Rough figures, taken from calculations and perturbed at random

wurtzite GaN, complex of Mn in place of one Ga atom and a Be interstitial / approximate HSE06 / binding energy with pair and constituents neutral 3.35 eV
α-quartz SiO2, Zr(i) carrying total charge +2, unpaired electrons: 2 / approximate r2SCAN / migration barrier (along [0 0 1]) 0.4 eV
sapphire (Al2O3), N occupying one O site directly beside the Ca_Al substitutional defect / approximate HSE06 / binding energy of the complex formed via Ca_Al(-1) + N_O(+1) → Ca_Al–N_O(0) 1.1 eV
zinc-blende SiGe, interstitial H next to interstitial O, an ordered alloy / approximate HSE06 / binding energy in the neutral charge state 0.27 eV
SiC, interstitial Sn with charge +2, 3C / approximate r2SCAN (remark: The final single points moved r2SCAN's barrier by +0.29 eV, so it depends on the k-points, or on which electronic state a run finds; In r2SCAN another form that isn't compact lies up to 0.3 eV below the one that the barrier counts from; At the lowest form or the saddle a carrier is only weakly bound, and spreads over much of the supercell; At the highest saddle the closed shell isn't the lowest electronic state) / migration barrier (in all three dimensions) 4.26 eV
rutile SnO2, empty Sn lattice site with F substituting for O as its nearest neighbour / approximate HSE06 (remark: F_O–v_Sn(+2) can rearrange into a lower defect; the host may rearrange around F_O–v_Sn(+2); a lower state of F_O–v_Sn(+2) may be missing; the host may rearrange around F_O–v_Sn(+1); F_O–v_Sn can rearrange into a lower defect) / transition level above valence band (+2/+1) 0.55 eV
diamond cubic Si, Se occupying one Si site immediately neighbouring interstitial O / approximate HSE06 / (+1/0) level measured from the valence band maximum 0.5 eV
wurtzite ZnO (P63mc), nearest-neighbour pair of a single Cu atom replacing Zn and one Sn atom in place of a host Zn atom / approximate HSE06 / charge-conserving binding energy for Cu_Zn(0) + Sn_Zn(+1) → Cu_Zn–Sn_Zn(+1) 0.88 eV
germanium, B on Ge's site next to a vacancy of Ge / approximate HSE06 / 0/-1 thermodynamic level (from VBM) 0.19 eV
cubic BN, C_B-O_N pair / approximate HSE06 / thermodynamic charge transition level (0/-1) from the valence band 5.58 eV
Hf0.5Zr0.5O2 in hafnia's polar orthorhombic form, with Hf and Zr in alternate (001) planes, single F atom replacing O in the first coordination shell of the O interstitial / approximate HSE06 (remark: F_O–O_i(-1) has rearranged away from the named sites; the host may rearrange around F_O–O_i(-3)) / -1/-3 level relative to the VBM 4.8 eV
diamond, As_C-V_C complex / approximate HSE06 / E(0/-1) − E_VBM 0.98 eV
hexagonal La2O3, nearest-neighbor pair of a vacant lanthanum site and nitrogen at an oxygen site / approximate HSE06 (remark: the host may rearrange around N_O–v_La(0)) / binding energy evaluated at mid-gap -0.13 eV
polar orthorhombic HfO2, Sr_Hf-Zr_Hf complex / approximate HSE06 (remark: the host may rearrange around Sr_Hf–Zr_Hf(+2); the host may rearrange around Sr_Hf–Zr_Hf(+1)) / transition level above valence band (+2/+1) 0.39 eV
zinc-blende ZnS (F-43m), complex of the H_i defect and the S vacancy at nearest-neighbour separation / approximate HSE06 / +3/+1 charge-state transition energy above the VBM 0.36 eV
bixbyite In2O3 (Ia-3), N_O substitution beside a Hf_In substitution / approximate HSE06 / binding energy in the neutral charge state 1.27 eV
fluorite CaF2, Y in place of one Ca atom paired with a F_i interstitial / approximate HSE06 / transition level above valence band (+1/0) 1.72 eV
zircon (ZrSiO4), first-neighbour pair formed by a single La atom replacing Zr and N at a site normally held by O / approximate HSE06 / binding energy, neutral complex from neutral partners 1.63 eV
GaAs (F-43m), P substituting As and migrating via a As vacancy, q = -1, zinc-blende / approximate r2SCAN / kinetic barrier to long-range diffusion (in all three dimensions) 2.73 eV
β-Ga2O3, beryllium at a gallium site next to a beryllium atom occupying a gallium site / approximate HSE06 / (0/-1) level measured from the valence band maximum 0.96 eV
InP, Ca_int(+2), zinc-blende / approximate r2SCAN / rate-limiting migration barrier (in all three dimensions) 1.31 eV
SnO, +1 state of diffusing In interstitials, tetragonal / approximate HSE06 / migration enthalpy (within the (0 0 1) plane) 0.67 eV
wurtzite AlN (P63mc), nearest-neighbour configuration of a single C atom replacing N and the Ca_Al substitutional defect / approximate HSE06 / thermodynamic 0/-1 level above the valence band 1.35 eV
zircon-type HfSiO4, Al on Si's site next to a vacancy of O / approximate HSE06 / fixed-charge binding energy (q = -1) -0.2 eV